Estimates, from a fitted model

# ML-estimated unit-cell parameter c [Å]; ML-estimated total thermal conductivity [W/m·K]; ML-estimated ΔH_f [eV per atom]; ML-estimated bulk modulus [GPa]; ML-estimated atomic volume [Å³]
strontium yttrium titanium oxide (Sr6Y2Ti4O17) (P63/mmc, hexagonal) = 13.66 2.22 -3.50 131 13.52
KP4O6Br (P6/mmm, hexagonal) = 8.32 3.16 -1.93 18.6 17.51
Ti2ZnNiO6 (R-3) = 13.48 3.04 -2.58 183 10.28
Ce-W-Co compound CeW2Co2 (P4/m, tetragonal) = 6.15 8.1 -0.11 165 16.18
rubidium molybdenum oxide (Rb4MoO5) (I4/m, tetragonal) = 7.86 0.96 -2.00 32.9 20.3
Ga-Cd-Pd compound GaCdPd2 (P4/mmm, tetragonal) = 5.34 63 -0.59 135 15.57
B8Rh18Si11 (P4/mbm, tetragonal) = 4.062 20.2 -0.62 235 11.75
sodium strontium vanadium oxide (NaSrV3O9) (P-6c2, hexagonal) = 7.77 1.77 -2.58 51 14.70